| crystal | space group | method | result |
|---|---|---|---|
| Hf9Zr2VRh6 | I-4 | ML-r2SCAN | spin polarisation of current -7 % |
| CaPdCu4 | P-6m2 | ML-r2SCAN | permittivity at 633 nm (ε2) 12.0 |